{"formula": "junction between ZnSe and Si1−xGex (x = 0.71875) on MgS(110)", "xc": "ML-HSE06 + spin-orbit coupling", "remark": "this method failed a lab check", "hole barrier from the first layer into the second [eV]": -1.4}
{"formula": "junction between InxGa1−xSb (x = 0.3125) and In0.4375Ga0.5625As0.75Sb0.25 on GaSb(001)", "xc": "ML-HSE06 + spin-orbit coupling", "remark": "this method failed a lab check", "hole barrier from the first layer into the second [eV]": 0.4}
{"formula": "Si0.96875Sn0.03125/In0.0625Al0.9375As0.625P0.375 on Ge(001)", "xc": "ML-HSE06 + spin-orbit coupling", "remark": "this method failed a lab check", "hole barrier from the first layer into the second [eV]": 0.5}
{"formula": "junction between InxGa1−xP (x = 0.25) and InxAl1−xP (x = 0.5) on GaP(110)", "xc": "ML-HSE06 + spin-orbit coupling", "remark": "this method failed a lab check", "hole barrier from the first layer into the second [eV]": 0.2}
{"formula": "junction between AlxGa1−xN (x = 0.1875) and In0.0625Al0.0625Ga0.875N on AlN(10−10)", "xc": "ML-HSE06 + spin-orbit coupling", "remark": "this method failed a lab check", "hole barrier from the first layer into the second [eV]": -0.2}
{"formula": "junction between AlSb and MgS1−xTex (x = 0.5625) on GaSb(001)", "xc": "ML-HSE06 + spin-orbit coupling", "remark": "this method failed a lab check", "hole barrier from the first layer into the second [eV]": 1.4}
{"formula": "junction between In0.125Al0.875As0.8125Sb0.1875 and Cd0.1875Mg0.8125Te0.5625Se0.4375 on InP(110)", "xc": "ML-HSE06 + spin-orbit coupling", "remark": "this method failed a lab check", "hole barrier from the first layer into the second [eV]": 0.7}
{"formula": "junction between MgS1−xTex (x = 0.75) and GaSb on ZnTe(001)", "xc": "ML-HSE06 + spin-orbit coupling", "remark": "this method failed a lab check", "hole barrier from the first layer into the second [eV]": -1.5}
{"formula": "junction between Ge and AlxGa1−xAs (x = 0.9375) on GaAs(001)", "xc": "ML-HSE06 + spin-orbit coupling", "remark": "this method failed a lab check", "hole barrier from the first layer into the second [eV]": 1.2}
{"formula": "junction between Al0.3125Ga0.6875As0.5625P0.4375 and InxAl1−xAs (x = 0.125) on Al0.0625Ga0.9375Sb(001)", "xc": "ML-HSE06 + spin-orbit coupling", "remark": "this method failed a lab check", "hole barrier from the first layer into the second [eV]": 0.3}
{"formula": "In0.3125Ga0.6875P/In0.1875Al0.375Ga0.4375P on GaAs(001)", "xc": "ML-HSE06 + spin-orbit coupling", "remark": "this method failed a lab check", "hole barrier from the first layer into the second [eV]": 0.2}
{"formula": "junction between Si0.15625Ge0.75Sn0.09375 and Si1−xGex (x = 0.1875) on Si0.75Ge0.25(001)", "xc": "ML-HSE06 + spin-orbit coupling", "remark": "this method failed a lab check", "hole barrier from the first layer into the second [eV]": 0.9}